These calculated values have been blurred a little, so none is exact.

According to approximate r2SCAN+rVV10 with HSE06 band edges, the conduction band offset Ec(ThCu2P2) − Ec(BaTiO3) for P-3m1 ThCu2P2(0001) grown on P4mm BaTiO3(100) equals -0.03 eV.
What does approximate r2SCAN+rVV10 with HSE06 band edges give for the conduction band offset Ec(YScO3) − Ec(WS2) of Pnma YScO3(110) grown on P63/mmc WS2(0001)? about 4.0 eV.
Entry for Cmcm SnSe(111) grown on Ama2 Sr2SnS4(010): approximate r2SCAN+rVV10 with HSE06 band edges conduction band offset Ec(SnSe) − Ec(Sr2SnS4) = about -1.7 eV.
For Fm-3m PbS(100) grown on P-4m2 InGaP2(100) [zincblende (110)], approximate r2SCAN+rVV10 with HSE06 band edges gives the conduction band offset Ec(PbS) − Ec(InGaP2) as about -1.0 eV.
For the conduction band offset Ec(AlN) − Ec(CaMgC2O6) of P63mc AlN(10-10) grown on R-3 CaMgC2O6(10-14), approximate r2SCAN+rVV10 with HSE06 band edges yields 0.30 eV.
Approximate r2SCAN+rVV10 with HSE06 band edges conduction band offset Ec(Si3Ge) − Ec(NaH) for P-4m2 Si3Ge(110) [diamond structure (100)] grown on Fm-3m NaH(100): about -0.88 eV.
In approximate r2SCAN+rVV10 with HSE06 band edges, the conduction band offset Ec(HfO2) − Ec(CdSe) associated with P42/nmc HfO2(100) grown on F-43m CdSe(110) is 2.54 eV.
[approximate r2SCAN+rVV10 with HSE06 band edges] The conduction band offset Ec(ZrS3) − Ec(MoO3) for P21/m ZrS3(001) on Pnma MoO3(100) is about 1.4 eV.
Entry for Pn-3m Cu2O(110) grown on F-43m BAs(110): approximate r2SCAN+rVV10 with HSE06 band edges conduction band offset Ec(Cu2O) − Ec(BAs) = -0.2 eV.
